Surrogate-model predictions

[ML-r2SCAN+rVV10] hexagonal Nd (0001) on top of orthorhombic BaPd (010): ideal work of separation = 1.17 J/m²
[ML-r2SCAN+rVV10] orthorhombic BaPbO₃ (100) on top of orthorhombic LaYO₃ (001): ideal work of separation = 2.59 J/m²
[ML-r2SCAN+rVV10] orthorhombic Ag₂SeO₄ (001) on top of orthorhombic AlGaN₂ (010) [wurtzite (10-10)]: ideal work of separation = 1.7 J/m²
[ML-r2SCAN+rVV10] tetragonal Nb₄N₅ (001) on top of tetragonal MnF₂ (110) (remark: this method failed a lab check: work of separation): ideal work of separation = 1.4 J/m²
[ML-r2SCAN+rVV10] tetragonal HfH₂ (101) on top of tetragonal AgYTe₂ (100) (remark: this method failed a lab check: work of separation): ideal work of separation = 0.98 J/m²
[ML-r2SCAN+rVV10] cubic NdCd (110) on top of cubic HoMg (110): ideal work of separation = 2.2 J/m²
[ML-r2SCAN+rVV10] P6/mmm YCo5(0001) on I41/amd Sn(110): ideal work of separation = 2.99 J/m²
[ML-r2SCAN+rVV10] tetragonal In (110) on top of cubic V₃Sn (100): ideal work of separation = 2.14 J/m²
[ML-r2SCAN+rVV10] Fm-3m AcH2(110) on C2/m Ni3Sn4(001): ideal work of separation = 1.55 J/m²
[ML-r2SCAN+rVV10] TaN (101̄0) [P6̄m2] on top of cubic CuI (111)A (remark: this method failed a lab check: work of separation): ideal work of separation = 0.5 J/m²
[ML-r2SCAN+rVV10] cubic KI (100) on top of hexagonal CdS (112̄0): ideal work of separation = 0.43 J/m²
[ML-r2SCAN+rVV10] cubic SnTe (100) on top of rhombohedral NaRhO₂ (101̄4): ideal work of separation = 1.04 J/m²